compound, theory, remark, Schottky barrier height for electrons [eV]
cubic CaO(100) covered by orthorhombic Ag3Sn(100), ML-r²SCAN+rVV10 with HSE06 band edges, this method failed a lab check, 2.90
rock-salt NiO(100) covered by cubic YZn(100), ML-r²SCAN+rVV10 with HSE06 band edges, this method failed a lab check, 2.36